Estimated by a model fitted to DFT

Calculations on the complex formed by vanadium in an interstitial position and an O vacancy defect in ferroelectric orthorhombic hafnium dioxide with ML-DFT-HSE06 yield a binding energy E_b (Vac_O (q = -2) + vanadium_i (q = -2) ⇌ (Vac_O-vanadium_i) (q = -4), positive = bound) of 1.02 eV.